Estimated by a model fitted to DFT

a film of cubic NaCl (100) on half-Heusler LiAlSi (100) was studied in ML-r²SCAN+rVV10, where its work of separation equals 0.37 J/m². Within ML-r²SCAN+rVV10, a film of cubic LuRh$_2$ (110) on cubic Bi$_2$Sn$_2$O$_7$ (110) (remark: this method failed a lab check: work of separation) is found to have a work of separation of 2.61 J/m². Within ML-r²SCAN+rVV10, a film of bcc W (110) on α-V$_2$C (010) is found to have a work of separation of 5.23 J/m². a film of ZrSi2-type HfGe$_2$ (001) on monoclinic MoO$_2$ (10$\bar{1}$) was studied in ML-r²SCAN+rVV10, where its work of separation equals 1.46 J/m². a film of α-V$_3$S (100) on hexagonal YCu$_5$ (11$\bar{2}$1) was studied in ML-r²SCAN+rVV10, where its work of separation equals 2.87 J/m². a film of cubic MgSe$_2$ (100) on tetragonal ZnF$_2$ (110) was studied in ML-r²SCAN+rVV10, where its work of separation equals 1 J/m². I4/mmm Ba2ZrS4(001) on Pnma P2O5(100) was studied in ML-r²SCAN+rVV10, where its work of separation equals 0.31 J/m². a film of cubic Ir (100) on tetragonal WO$_3$ (001) was studied in ML-r²SCAN+rVV10 (remark: this method failed a lab check: work of separation), where its work of separation equals 1.01 J/m². Within ML-r²SCAN+rVV10, a film of AuCu3-type TmIn$_3$ (111) on orthorhombic Hf$_3$AlN (001) is found to have a work of separation of 2.57 J/m². Within ML-r²SCAN+rVV10, P63/mmc NiAs(10-10) on P-421m BaS3(001) (remark: this method failed a lab check: work of separation) is found to have a work of separation of 0.68 J/m². a film of hexagonal HfB$_2$ (0001) on trigonal La$_2$O$_2$S (0001) was studied in ML-r²SCAN+rVV10 (remark: this method failed a lab check: work of separation), where its work of separation equals 2.04 J/m². a film of hexagonal Sc$_5$Ge$_3$ (10$\bar{1}$0) on zinc-blende BeTe (110) was studied in ML-r²SCAN+rVV10 (remark: this method failed a lab check: work of separation), where its work of separation equals 1.51 J/m². Within ML-r²SCAN+rVV10, a NiAl (110)/VN (001) stack (remark: this method has passed no lab check, and failed one on pairs that react) is found to have a work of separation of 1.56 J/m². a film of tetragonal V$_3$B$_2$ (201) on cubic SrTl (110) was studied in ML-r²SCAN+rVV10, where its work of separation equals 2.3 J/m². Within ML-r²SCAN+rVV10, a film of Mn5Si3-type Y$_5$Si$_3$ (10$\bar{1}$0) on orthorhombic CaBr$_2$ (010) (remark: this method failed a lab check: work of separation) is found to have a work of separation of 0.82 J/m². a film of cubic Mo$_3$Ga (111) on tetragonal Ti$_2$N (110) was studied in ML-r²SCAN+rVV10, where its work of separation equals 4.78 J/m².